Machine-learning estimates, not calculations

Cu2O (Pn-3m), F_i interstitial beside substitutional Y on the Cu sublattice
functional: estimated HSE06
binding energy (positive if they attract) (Y_Cu(0) + F_i(-1) → Y_Cu–F_i(-1)): 0.75 eV

cubic diamond (C), first-neighbour pair formed by an interstitial Li atom and a vacancy on the C sublattice
functional: ML-HSE06
energy gain upon v_C(-1) + Li_i(0) → v_C–Li_i(-1): 6.8 eV

monoclinic HfO2, Mo on Hf's site next to interstitial Cu
functional: estimated HSE06
charge-neutral pair binding energy: 1.21 eV

Si2N2O (Cmc21), complex of N at an O site and a Co interstitial
functional: ML-HSE06
complex binding energy with E_F at mid-gap: 1.5 eV

α-Al2O3, single La atom replacing Al as a nearest neighbour of Be on the Al sublattice
functional: ML-predicted HSE06
association energy for Be_Al(+1) + La_Al(+1) → Be_Al–La_Al(+2): 1.05 eV

ZnTe (F-43m), Cl_Te-F_Te pair
functional: ML-estimated HSE06
binding energy when E_F lies at mid-gap: 0.19 eV

rhombohedral LiTaO3, vacancy-mediated N_O (V_O partner), q = +3
functional: ML-estimated r2SCAN
migration barrier: 1.69 eV

α-Ge, Si_Ge-Zn_Ge complex
functional: ML-HSE06
complex binding energy, Si_Ge(0) + Zn_Ge(-2) → Si_Ge–Zn_Ge(-2): -0.05 eV